At the ML-r2SCAN meta-GGA level, Cu$_{4}$Ag$_{8}$In [No. 139] shows an imaginary part of the interband dielectric function at 0.5 eV of 119.

At the ML-r2SCAN meta-GGA level, ErNiSi$_{2}$ [No. 71] shows an imaginary part of the interband dielectric function at 0.5 eV of 38.

At the ML-r2SCAN meta-GGA level, Nb$_{2}$Ga$_{5}$Fe$_{5}$Cu$_{2}$ [No. 47] shows an imaginary part of the interband dielectric function at 0.5 eV of 70.

At the ML-r2SCAN meta-GGA level, HfFe$_{2}$SnIr$_{3}$Ru [No. 8] shows an imaginary part of the interband dielectric function at 0.5 eV of 41.

At the ML-r2SCAN meta-GGA level, W2Co9Pt [P4/mmm] shows an imaginary part of the interband dielectric function at 0.5 eV of 73.

At the ML-r2SCAN meta-GGA level, FeTi$_{2}$Sn [No. 123] shows an imaginary part of the interband dielectric function at 0.5 eV of 47.

According to ML-r2SCAN+rVV10, TiNdHf$_{4}$ [No. 12] has an imaginary part of the interband dielectric function at 0.5 eV of 71.

According to ML-r2SCAN meta-GGA, BaMgNbGe$_{2}$ [No. 139] has an imaginary part of the interband dielectric function at 0.5 eV of 21.

At the ML-r2SCAN meta-GGA level, Ti$_{3}$Sc$_{2}$In [No. 74] shows an imaginary part of the interband dielectric function at 0.5 eV of 55.

At the ML-r2SCAN meta-GGA level, Ca$_{5}$Cu$_{2}$Al [No. 140] shows an imaginary part of the interband dielectric function at 0.5 eV of 75.

At the ML-r2SCAN+U level, Sr$_{4}$NiGd$_{3}$O$_{12}$ [No. 229] shows an imaginary part of the interband dielectric function at 0.5 eV of 12.

At the ML-r2SCAN meta-GGA level, ScFe5Pd2 [Immm] shows an imaginary part of the interband dielectric function at 0.5 eV of 69.

At the ML-r2SCAN meta-GGA level, PdAu2Pb4 [C2/m] shows an imaginary part of the interband dielectric function at 0.5 eV of 99.

According to ML-r2SCAN meta-GGA, CaYTiGa$_{3}$Pd$_{4}$ [No. 5] has an imaginary part of the interband dielectric function at 0.5 eV of 63.

At the ML-r2SCAN meta-GGA level, La$_{3}$Au$_{2}$Rh$_{7}$ [No. 166] shows an imaginary part of the interband dielectric function at 0.5 eV of 74.

According to ML-r2SCAN meta-GGA, Y$_{3}$Ir$_{8}$In [No. 160] has an imaginary part of the interband dielectric function at 0.5 eV of 95.

At the ML-r2SCAN meta-GGA level, Sc3Ir2In3 [C2/m] shows an imaginary part of the interband dielectric function at 0.5 eV of 66.

According to ML-r2SCAN meta-GGA, Ba$_{7}$CaLa$_{9}$Mo$_{3}$ [No. 225] has an imaginary part of the interband dielectric function at 0.5 eV of 72.

At the ML-r2SCAN meta-GGA level, YCoSb [No. 62] shows an imaginary part of the interband dielectric function at 0.5 eV of 25.

At the ML-r2SCAN meta-GGA level, MgMo$_{3}$C$_{3}$ [No. 221] shows an imaginary part of the interband dielectric function at 0.5 eV of 57.

At the ML-r2SCAN meta-GGA level, LiHoRh$_{2}$ [No. 225] shows an imaginary part of the interband dielectric function at 0.5 eV of 50.

According to ML-r2SCAN meta-GGA, Sr$_{3}$Ag$_{8}$Ge [No. 160] has an imaginary part of the interband dielectric function at 0.5 eV of 83.

At the ML-r2SCAN meta-GGA level, Ag$_{2}$Ba$_{2}$Zn [No. 15] shows an imaginary part of the interband dielectric function at 0.5 eV of 68.

According to ML-r2SCAN meta-GGA, Ca$_{3}$Mg$_{2}$In [No. 65] has an imaginary part of the interband dielectric function at 0.5 eV of 55.